Properties predicted by machine learning for materials that may not exist (not first-principles results):

Calculations on monoclinic KNb$_{13}$O$_{33}$ (C2/m) with ML-HSE06 yield an estimated band gap of 3.32 eV.
Calculations on monoclinic Ni$_{3}$Ir$_{7}$ (C2/m) with ML-HSE06 yield an estimated band gap of 0.00 eV.
With ML-HSE06, we obtain for rhombohedral bismuth triazide (R$\bar{3}$) an estimated band gap of 3.41 eV.
With ML-HSE06, we obtain for orthorhombic magnesium orthostannate (Imma) an estimated band gap of 4.38 eV.
With ML-HSE06, we obtain for monoclinic ZnMnF$_{4}$ (P2$_{1}$/c) an estimated band gap of 4.47 eV.
With ML-HSE06, we obtain for orthorhombic Ba$_{2}$Co$_{3}$C$_{2}$ (Cmce) an estimated band gap of 0.00 eV.
With ML-HSE06, we obtain for monoclinic RaNa$_{9}$La$_{6}$Y$_{3}$ZrSe$_{21}$ (C2/m) an estimated band gap of 2.55 eV.
Calculations on triclinic Sc$_{3}$AsSe$_{6}$ (P$\bar{1}$) with ML-DD-r²SCANH with spin-orbit coupling yield an estimated band gap of 1.72 eV.
With ML-HSE06, we obtain for monoclinic C$_{8}$H$_{5}$NO$_{6}$ (C2/c) an estimated band gap of 3.60 eV.
With ML-HSE06, we obtain for BiAl2SbO8 (Cmmm) an estimated band gap of 2.08 eV.
With ML-HSE06, we obtain for cubic Ge$_{3}$ThO$_{8}$ (Pm$\bar{3}$m) an estimated band gap of 4.37 eV.
With ML-HSE06, we obtain for monoclinic Sr$_{2}$InGaN (P2$_{1}$/m) an estimated band gap of 0.00 eV.